I4/mmm ZrH2(112) on P63/mmc Pr(0001), fit 2 was studied in ML-r2SCAN+rVV10 (remark: this method failed a lab check), where its W_sep equals 2.08 J m-2.
Within ML-r2SCAN+rVV10, ZrSiS(001) covered by Ni2Ge(100) (remark: this method failed a lab check) is found to have a W_sep of 1.52 J m-2.
Within ML-r2SCAN+rVV10, Si(111) covered by MnIr(112) (remark: this method failed a lab check) is found to have a W_sep of 3.93 J m-2.
Ba2ZnBi2(011) covered by 1T'-MoTe2(001) was studied in ML-r2SCAN+rVV10 (remark: this method failed a lab check), where its W_sep equals 0.47 J m-2.
F-43m ZnS(100) on P-6m2 WC(10-11) was studied in ML-r2SCAN+rVV10 (remark: this method failed a lab check), where its W_sep equals 2.70 J m-2.
Within ML-r2SCAN+rVV10, C2/m As2Te3(100) on Fm-3m PmPo(100) (remark: this method failed a lab check) is found to have a W_sep of 0.94 J m-2.
ferroelectric orthorhombic HfO2(100) covered by KZnF3(100) was studied in ML-r2SCAN+rVV10 (remark: this method failed a lab check), where its W_sep equals 1.55 J m-2.
Within ML-r2SCAN+rVV10, P42/mnm CrO2(100) on P63/mmc Os(0001) (remark: this method failed a lab check) is found to have a W_sep of 2.86 J m-2.
Within ML-r2SCAN+rVV10, Tl2BeF4(001) covered by rhombohedral LaAlO3(01-12) (remark: this method failed a lab check) is found to have a W_sep of 1.29 J m-2.
MgTe2O5(110) covered by CrB(111), fit 2 was studied in ML-r2SCAN+rVV10 (remark: this method failed a lab check), where its W_sep equals 1.31 J m-2.
hexagonal GaN(11-20) covered by Au(100) was studied in ML-r2SCAN+rVV10 (remark: this method failed a lab check), where its W_sep equals 1.50 J m-2.
Within ML-r2SCAN+rVV10, Pna21 ZnGeN2(010) on Pm-3m ThTe(110) (remark: this method failed a lab check) is found to have a W_sep of 2.26 J m-2.
LiPb(10-11) covered by Nb5Te4(100) was studied in ML-r2SCAN+rVV10 (remark: this method failed a lab check), where its W_sep equals 0.56 J m-2.
Within ML-r2SCAN+rVV10, CaWO4(001) covered by trigonal SiO2(10-10) (remark: this method failed a lab check) is found to have a W_sep of 2.68 J m-2.
Within ML-r2SCAN+rVV10, PbPo(100) covered by Ag(100) (remark: this method failed a lab check) is found to have a W_sep of 1.07 J m-2.
Within ML-r2SCAN+rVV10, MoSe2(0001) covered by Ta2C(0001) (remark: this method failed a lab check) is found to have a W_sep of 1.87 J m-2.
Within ML-r2SCAN+rVV10, Ag3PO4(100) covered by hexagonal CdSe(10-10) (remark: this method failed a lab check) is found to have a W_sep of 0.93 J m-2.
BaHCl(001) covered by Hf2Ge(101) was studied in ML-r2SCAN+rVV10 (remark: this method failed a lab check), where its W_sep equals 0.65 J m-2.
YMg(111) covered by W2C(101) was studied in ML-r2SCAN+rVV10 (remark: this method failed a lab check), where its W_sep equals 3.89 J m-2.
Within ML-r2SCAN+rVV10, HfC(100) covered by Ti5Si3(10-10) (remark: this method failed a lab check) is found to have a W_sep of 3.36 J m-2.
CuBS2(101) covered by CuBSe2(110), fit 2 was studied in ML-r2SCAN+rVV10 (remark: this method failed a lab check), where its W_sep equals 0.68 J m-2.
rhombohedral Al2O3(0001) covered by HfSiO4(101) was studied in ML-r2SCAN+rVV10 (remark: this method failed a lab check), where its W_sep equals 2.54 J m-2.
SrBi2Ta2O9(110) covered by NiBr2(0001) was studied in ML-r2SCAN+rVV10 (remark: this method failed a lab check), where its W_sep equals 0.21 J m-2.
AgTaF6(102) covered by AlF3(11-20), fit 3 was studied in ML-r2SCAN+rVV10 (remark: this method failed a lab check), where its W_sep equals 0.91 J m-2.
Within ML-r2SCAN+rVV10, Cu(100) covered by FeRh(100) (remark: this method failed a lab check) is found to have a W_sep of 3.61 J m-2.
P63/mmc C(0001) on Fm-3m NaF(100) was studied in ML-r2SCAN+rVV10 (remark: this method failed a lab check), where its W_sep equals 0.27 J m-2.
Nb2GaC(0001) covered by PtSe2(0001) was studied in ML-r2SCAN+rVV10 (remark: this method failed a lab check), where its W_sep equals 2.57 J m-2.
WSe2(0001) covered by YCu5(0001) was studied in ML-r2SCAN+rVV10 (remark: this method failed a lab check), where its W_sep equals 0.96 J m-2.
Within ML-r2SCAN+rVV10, P42/mnm SnO2(110) on P63/mmc CaIn2P2(0001) (remark: this method failed a lab check) is found to have a W_sep of 1.74 J m-2.
Pbcm PbO(100) on P63/mmc Mg(0001) was studied in ML-r2SCAN+rVV10 (remark: this method failed a lab check), where its W_sep equals 0.31 J m-2.
Within ML-r2SCAN+rVV10, Zr3GeO8(101) covered by Pb(110) (remark: this method failed a lab check) is found to have a W_sep of 0.83 J m-2.
NaCl(100) covered by Cr2AlC(0001) was studied in ML-r2SCAN+rVV10 (remark: this method failed a lab check), where its W_sep equals 0.54 J m-2.